Machine-learning estimates, not calculations

diamond (carbon), Be_C-Se_C associate by ML-estimated HSE → pairing energy (positive = bound) for EF at the VBM 2.89 eV
HfZrO4 in Pc, Be on Zr's site next to Ta on Hf's site, an ordered alloy by surrogate HSE → pairing energy (positive = bound) for Be_Zr• + Ta_Hf• ⇌ (Be_Zr-Ta_Hf)•• 0.26 eV
magnesium oxide in Fm3̄m, nitrogen interstitial migration, rock-salt, charge state +3 by ML-r²SCAN → migration barrier 1.25 eV
beta-Si3N4 in P63/m, P on N's site next to a vacancy of N by surrogate HSE → pairing energy (positive = bound) for P_N× + V_N′′ ⇌ (P_N-V_N)′′ 1.33 eV
beta-gallium oxide, C_Ga-In_Ga associate by ML-estimated HSE → pairing energy (positive = bound) for Fermi level at the host's own trapped hole's level 0.21 eV
monoclinic zirconia in P2₁/c, Cu_Zr-Hf_Zr associate by ML-HSE (remark: shallow levels aren't counted) → (-2/-3) triple acceptor level above the valence band 3.01 eV
ZB gallium arsenide, Fᵢ-Nᵢ associate by ML-estimated HSE → pairing energy (positive = bound) for Fᵢ′ + Nᵢ× ⇌ (Fᵢ-Nᵢ)′ 0.5 eV
A-type lanthanum oxide, Al_La-Nᵢ associate by surrogate HSE → pairing energy (positive = bound) for EF at midgap 0.46 eV
zinc-blende cadmium telluride in F4̄3m, Mg_Cd-Sb_Cd associate by ML-HSE → pairing energy (positive = bound) for Mg_Cd× + Sb_Cd• ⇌ (Mg_Cd-Sb_Cd)• 0.1 eV
4H-silicon carbide, Ge_C-Naᵢ associate by ML-estimated HSE → pairing energy (positive = bound) for neutral pair from neutral constituents 0.28 eV
gallium nitride in P6₃mc, rhenium interstitial migration, wurtzite, charge state +4 by ML-r²SCAN → migration barrier 1.66 eV
hexagonal BN, copper substitutional on boron next to a zinc substitutional on boron by ML-predicted HSE (remark: shallow levels aren't counted) → (+1/0) donor level above the valence band 0.45 eV